These calculated values have been blurred a little, so none is exact

## gallium arsenide (GaAs), sulfur–selenium defect pair ($\mathrm{S_{As}}$–$\mathrm{Se_{As}}$)
approximate HSE results
remark: the host may rearrange around S_As–Se_As(0)
charge-state transition level (2+/0) referenced to the VBM: 1.4 eV

## orthorhombic yttrium fluoride, $\mathrm{Fe_{i}}$ diffusion, q = +3, unpaired electrons: 5
approximate HSE results
E$_{m}$ along [0 1 0]: 1.89 eV

## 2H-molybdenum disulphide (space group P6$_{3}$/mmc), fluorine–oxygen defect pair ($\mathrm{F_{S}}$–$\mathrm{O_{S}}$)
approximate HSE results
charge-state transition level (+/0) referenced to the VBM: 0.57 eV

## m-hafnia, magnesium–tin defect pair ($\mathrm{Mg_{Hf}}$–$\mathrm{Sn_{Hf}}$)
approximate HSE results
pair binding energy for $\mathrm{Mg_{Hf}}$[0] + $\mathrm{Sn_{Hf}}$[0] → ($\mathrm{Mg_{Hf}}$-$\mathrm{Sn_{Hf}}$)[0] (positive = bound): -0.11 eV

## aluminum nitride (AlN), hafnium–zirconium defect pair ($\mathrm{Hf_{Al}}$–$\mathrm{Zr_{Al}}$)
approximate HSE results
pair binding energy for $\mathrm{Hf_{Al}}$[0] + $\mathrm{Zr_{Al}}$[-] → ($\mathrm{Hf_{Al}}$-$\mathrm{Zr_{Al}}$)[-] (positive = bound): 1.85 eV

## alpha-quartz silica (space group P3$_{2}$21), boron–magnesium defect pair ($\mathrm{B_{Si}}$–$\mathrm{Mg_{Si}}$)
approximate HSE results
remark: the host may rearrange around Mg_Si(0)
pair binding energy for neutral pair from neutral constituents (positive = bound): 2.58 eV

## rhombohedral LaAlO3 (space group R-3c), F on O's site next to Hf on Al's site
approximate HSE results
pair binding energy for $\mathrm{F_{O}}$[+] + $\mathrm{Hf_{Al}}$[+] + e⁻ → ($\mathrm{F_{O}}$-$\mathrm{Hf_{Al}}$)[+] (positive = bound): -0.6 eV

## α-aluminum oxide (space group R-3c), carbon–germanium defect pair ($\mathrm{C_{O}}$–$\mathrm{Ge_{Al}}$)
approximate HSE results
pair binding energy for neutral pair from neutral constituents (positive = bound): 4.8 eV

## beta-Ga2O3 (space group C2/m), Al on Ga's site next to Hf on Ga's site
approximate HSE results
pair binding energy for $\mathrm{Al_{Ga}}$[0] + $\mathrm{Hf_{Ga}}$[+] → ($\mathrm{Al_{Ga}}$-$\mathrm{Hf_{Ga}}$)[+] (positive = bound): 0.44 eV

## anatase titanium dioxide (space group I4$_{1}$/amd), nitrogen–yttrium defect pair ($\mathrm{N_{O}}$–$\mathrm{Y_{Ti}}$)
approximate HSE results
charge-state transition level (+/2-) referenced to the VBM: 2.43 eV

## hexagonal La2O3 (space group P-3m1), N on O's site next to Sr on La's site
approximate HSE results
remark: the host may rearrange around N_O–Sr_La(0)
pair binding energy for neutral pair from neutral constituents (positive = bound): 1.04 eV

## niobium (Nb), tantalum–vacancy pair moving on the niobium sublattice
approximate r²SCAN results
migration barrier for 3D diffusion: 0.29 eV

## rutile SnO2 (space group P42/mnm), F on O's site next to F on O's site
approximate HSE results
pair binding energy for Fermi energy at mid-gap (positive = bound): -0.42 eV

## germanium (Ge), aluminum–fluorine defect pair ($\mathrm{Al_{Ge}}$–$\mathrm{F_{i}}$)
approximate HSE results
pair binding energy for neutral pair from neutral constituents (positive = bound): 1.71 eV

## HfZrO4 (space group Pc), vacancy of O next to a vacancy of O, an ordered alloy
approximate HSE results
charge-state transition level (2+/+) referenced to the VBM: 4.18 eV

## rutile germania, $\mathrm{Ca_{i}}$ diffusion, q = +2
approximate HSE results
E$_{m}$ along [0 0 1]: 0.49 eV